Machine-learning estimates, not calculations

crystal, theory, work of separation [J/m²]
Cmcm NiB(110) on Pm-3n Mo3Si(110), ML-estimated r2SCAN+rVV10, 5.84